{"formula": "InHfTe3", "sg": "C2/m", "xc": "ML-r2SCAN+rVV10", "E_coh [eV atom⁻¹]": 4.05}